Machine-learning estimates, not calculations

When a film of H-phase Ti2AlN(0001) on full-Heusler Co2MnGe(111) is calculated with estimated r2SCAN+rVV10, the W_sep is 5.25 J/m2.
When a film of cubic ScAl3(111) on hexagonal MoC(10-10) is calculated with estimated r2SCAN+rVV10, the W_sep is 3.69 J/m2.
When the Sc(0001)–Sr-terminated cubic perovskite-structured SrVO3(001) interface is calculated with estimated r2SCAN+rVV10 (remark: this method has passed no lab check, and failed one on pairs that react), the W_sep is 1.98 J/m2.
When a film of tetragonal CsN3(110) on rhombohedral RbLuSe2(10-14) is calculated with estimated r2SCAN+rVV10, the W_sep is 0.19 J/m2.